Output of a DFT surrogate for materials that may not exist (not calculations):

ML-r2SCAN+rVV10 predicts that cubic CsAu(100) on top of tetragonal SnF4(001) (remark: this method failed a lab check) has a work of separation of 0.74 J/m².

ML-r2SCAN+rVV10 predicts that monoclinic CuAl(001) on top of rhombohedral AlF3(0001), fit 3 (remark: this method failed a lab check) has a work of separation of 0.99 J/m².

ML-r2SCAN+rVV10 gives fcc Al(111) on top of C15 NdPt2(111) (remark: this method failed a lab check) a work of separation of 3.24 J/m².

ML-r2SCAN+rVV10 gives CsCl-type NdZn(111) on top of rhombohedral InSe(0001) (remark: this method failed a lab check) a work of separation of 1.90 J/m².